Estimated by a model fitted to DFT

Pt2Si3(10-10) (P6_3/mmc) on GaAs(110) (F-43m) / surrogate r²SCAN+rVV10 (remark: this method failed a lab check: work of separation) / work of separation W_sep 1.1 J m⁻²
Bi(0001) deposited on GeO2(100) (rutile type) / surrogate r²SCAN+rVV10 (remark: this method failed a lab check: a work of adhesion's change between two substrates) / work of separation W_sep 0.3 J m⁻²
YbHg(111) (Pm-3m) on MgPd(100) (Pm-3m) / surrogate r²SCAN+rVV10 / work of separation W_sep 2.7 J m⁻²
YN(100) (Fm-3m) on BaSe(100) (Fm-3m) / surrogate r²SCAN+rVV10 / work of separation W_sep 0.5 J m⁻²
ZrSi(001) (Cmcm) on SrTl(111) (Pm-3m) / surrogate r²SCAN+rVV10 / work of separation W_sep 1.7 J m⁻²
AgAlSe2(101) (I-42d) on ZnTe(100) (F-43m) / surrogate r²SCAN+rVV10 / work of separation W_sep 0.6 J m⁻²
YbPd(111) (Pm-3m) on Cr2AlC(0001) (P6_3/mmc) / surrogate r²SCAN+rVV10 / work of separation W_sep 3.4 J m⁻²
Co(10-11) (P6_3/mmc) on NbN(100) (Fm-3m) / surrogate r²SCAN+rVV10 / work of separation W_sep 2.9 J m⁻²
GaSe(0001) (P-6m2) on AlGaN2(110) (Pmc2_1) [wurtzite (10-10)] / surrogate r²SCAN+rVV10 / work of separation W_sep 0.4 J m⁻²
NdB6(111) (Pm-3m) on LuIr2(111) (Fd-3m) / surrogate r²SCAN+rVV10 / work of separation W_sep 3.2 J m⁻²
WSi2(110) (I4/mmm) on YCuS2(001) (Pnma) / surrogate r²SCAN+rVV10 (remark: this method failed a lab check: work of separation) / work of separation W_sep 0.8 J m⁻²
NbRh3(110) (Pm-3m) on BaB2Se6(001) (Cmce) / surrogate r²SCAN+rVV10 (remark: this method failed a lab check: work of separation) / work of separation W_sep 2.2 J m⁻²
V3Si(100) (Pm-3n) on Ho2O2Se(0001) (P-3m1) / surrogate r²SCAN+rVV10 (remark: this method failed a lab check: work of separation) / work of separation W_sep 2 J m⁻²
WN(10-12) (P-6m2) on Y2C3(100) (I-43d) / surrogate r²SCAN+rVV10 / work of separation W_sep 3.7 J m⁻²
AuSn(0001) (P6_3/mmc) on Sb2Te(0001) (P-3m1) / surrogate r²SCAN+rVV10 / work of separation W_sep 1.2 J m⁻²
Ti2O3(11-20) (R-3c) on NbB2(10-11) (P6/mmm) / surrogate r²SCAN+rVV10 / work of separation W_sep 1.8 J m⁻²
GeTe(110) (Fm-3m) on ZnIn2Te4(001) (I-4) / surrogate r²SCAN+rVV10 / work of separation W_sep 0.4 J m⁻²
BaSiO3(001) (P2_12_12_1) on RuAs2(010) (Pnnm) / surrogate r²SCAN+rVV10 / work of separation W_sep 0.5 J m⁻²
Pm-3m SrTiO3(100) on R-3m Al4C3(0001) / surrogate r²SCAN+rVV10 / work of separation W_sep 1.8 J m⁻²
Pd4Se(110) (P-42_1c) on Ir(110) (Fm-3m) / surrogate r²SCAN+rVV10 / work of separation W_sep 4.6 J m⁻²
Ir(110) (Fm-3m) on CsPbF3(110) (Pm-3m) / surrogate r²SCAN+rVV10 (remark: this method failed a lab check: work of separation) / work of separation W_sep 1.2 J m⁻²
ZrAl3(001) (I4/mmm) on YPd3(110) (Pm-3m) / surrogate r²SCAN+rVV10 / work of separation W_sep 3.9 J m⁻²
ZrH2(101) (I4/mmm) on Mo2GaC(10-12) (P6_3/mmc) / surrogate r²SCAN+rVV10 / work of separation W_sep 2.6 J m⁻²
AgMg(110) deposited on rock salt-structured NaCl(001) / surrogate r²SCAN+rVV10 (remark: this method failed a lab check: a work of adhesion's change between two substrates) / work of separation W_sep 0.3 J m⁻²